{"formula": "Nb4PtSi", "sg": "#97", "xc": "ML-r²SCAN", "elastic modulus c13 [GPa]": 149}
{"formula": "Zr3RuIn2", "sg": "P4/mmm", "xc": "ML-r²SCAN", "elastic modulus c13 [GPa]": 89}
{"formula": "YZrAl16Fe4Cu6", "sg": "#65", "xc": "ML-r²SCAN", "elastic modulus c13 [GPa]": 64}
{"formula": "Ca2RuPt3Si4", "sg": "#115", "xc": "ML-r²SCAN", "elastic modulus c13 [GPa]": 111}
{"formula": "Cd2Ni3Ag18Se17", "sg": "#38", "xc": "ML-r²SCAN", "elastic modulus c13 [GPa]": 49}
{"formula": "Y3Pd", "sg": "Cmcm", "xc": "ML-r²SCAN", "elastic modulus c13 [GPa]": 43}
{"formula": "Cs9MgZn14Au11", "sg": "#65", "xc": "ML-r²SCAN", "elastic modulus c13 [GPa]": 16}
{"formula": "La4Ti2Hg2O3", "sg": "#75", "xc": "ML-r²SCAN", "elastic modulus c13 [GPa]": 58}
{"formula": "La5Zr10In9Cu2", "sg": "#187", "xc": "ML-r²SCAN", "elastic modulus c13 [GPa]": 46}
{"formula": "Rh5AlP", "sg": "#162", "xc": "ML-r²SCAN", "elastic modulus c13 [GPa]": 177}
{"formula": "Ti8Pt3Ag", "sg": "P4/mmm", "xc": "ML-r²SCAN", "elastic modulus c13 [GPa]": 135}
{"formula": "potassium metaarsenite", "sg": "#57", "xc": "ML-r²SCAN", "elastic modulus c13 [GPa]": 13}
{"formula": "Ta6Co", "sg": "#12", "xc": "ML-r²SCAN", "elastic modulus c13 [GPa]": 156}
{"formula": "barium selenate", "sg": "#14", "xc": "ML-r²SCAN", "elastic modulus c13 [GPa]": 33}
{"formula": "Sr4AgZr", "sg": "P4/mmm", "xc": "ML-r²SCAN", "elastic modulus c13 [GPa]": 14}
{"formula": "MgMnPt2", "sg": "P4/mmm", "xc": "ML-r²SCAN", "elastic modulus c13 [GPa]": 125}